Machine-learning estimates, not calculations

P42/mnm IrO2(101) on P-3m1 CaMg2Sb2(0001) | ML-predicted r2SCAN+rVV10 (remark: this method failed a lab check: work of separation) | work of separation 2.01 J/m²
MgO (100) (Fm-3m) covered by FeSe2 (101) (Pnnm) | ML-predicted r2SCAN+rVV10 | work of separation 0.44 J/m²
K2PtCl4 (001) (P4/mmm) covered by Na2Se (110) (Fm-3m) | ML-predicted r2SCAN+rVV10 | work of separation 0.23 J/m²
Pm-3n Nb3Te(110) on P21/m PbTi3O7(100) | ML-predicted r2SCAN+rVV10 (remark: this method failed a lab check: work of separation) | work of separation 2.3 J/m²
NdTe (100) (Fm-3m) covered by NdS (100) (Fm-3m) | ML-predicted r2SCAN+rVV10 | work of separation 0.84 J/m²
BaAu2P4 (001) (Fddd) covered by HoTl (111) (Pm-3m) | ML-predicted r2SCAN+rVV10 (remark: this method failed a lab check: work of separation) | work of separation 2.25 J/m²
CaH2 (001) (Pnma) covered by Pt2B (0001) (P6_3/mmc) | ML-predicted r2SCAN+rVV10 (remark: this method failed a lab check: work of separation) | work of separation 1.88 J/m²
MgSe (100) (Fm-3m) covered by V3B2 (110) (P4/mbm) | ML-predicted r2SCAN+rVV10 (remark: this method failed a lab check: work of separation) | work of separation 1.88 J/m²
ScAl3 (100) (Pm-3m) covered by Nb3Pt (100) (Pm-3n) | ML-predicted r2SCAN+rVV10 | work of separation 3.79 J/m²
Mo3Ge (100) (Pm-3n) covered by Zr5Te6 (11-20) (P-3m1) | ML-predicted r2SCAN+rVV10 | work of separation 2.87 J/m²
InAs (110) (F-43m) covered by YB12 (110) (Fm-3m) | ML-predicted r2SCAN+rVV10 (remark: this method failed a lab check: work of separation) | work of separation 1.69 J/m²
Ba3W2O9 (01-12) (R-3c) covered by ZrSiS (001) (P4/nmm) | ML-predicted r2SCAN+rVV10 (remark: this method failed a lab check: work of separation) | work of separation 0.6 J/m²
YPo (100) (Fm-3m) covered by Zr3Al3C5 (0001) (P6_3/mmc) | ML-predicted r2SCAN+rVV10 | work of separation 1.74 J/m²
ZrSe3 (001) (P2_1/m) covered by Cr5B3 (101) (I4/mcm) | ML-predicted r2SCAN+rVV10 (remark: this method failed a lab check: work of separation) | work of separation 2.4 J/m²
BaSb2O6 (10-11) (P-31m) covered by NaI (110) (Fm-3m) | ML-predicted r2SCAN+rVV10 | work of separation 0.47 J/m²
CuZn (110)/InTaO4 (010) stack | ML-predicted r2SCAN+rVV10 (remark: this method failed a lab check: a work of adhesion's change between two substrates) | work of separation 1.43 J/m²
Pb(001) on Li3PO4(010) (lithiophosphate structure) | ML-predicted r2SCAN+rVV10 (remark: this method failed a lab check: a work of adhesion's change between two substrates) | work of separation 0.32 J/m²
Ru(0001) on Ti-ended Ti2GaC(0001) (211 MAX structure) | ML-predicted r2SCAN+rVV10 (remark: this method has passed no lab check, and failed one on pairs that react) | work of separation 5.63 J/m²
LaMg (110) (Pm-3m) covered by B13C2 (0001) (R-3m) | ML-predicted r2SCAN+rVV10 | work of separation 3.26 J/m²
CaH2 (001) (Pnma) covered by Gd2BiO2 (101) (I4/mmm) | ML-predicted r2SCAN+rVV10 (remark: this method failed a lab check: work of separation) | work of separation 0.84 J/m²
Zr5Te4 (100) (I4/m) covered by Ti2GaN (0001) (P6_3/mmc) | ML-predicted r2SCAN+rVV10 | work of separation 2.02 J/m²
NiB (010) (Cmcm) covered by Fe3Al2Si4 (001) (Cmcm) | ML-predicted r2SCAN+rVV10 | work of separation 3.7 J/m²
Pm-3m PaIr3(111) on Pm-3m SmRh(110) | ML-predicted r2SCAN+rVV10 | work of separation 3.63 J/m²
InGaN2 (100) (Pmc2_1) [wurtzite (11-20)] covered by Rb2PtS2 (011) (Immm) | ML-predicted r2SCAN+rVV10 | work of separation 0.62 J/m²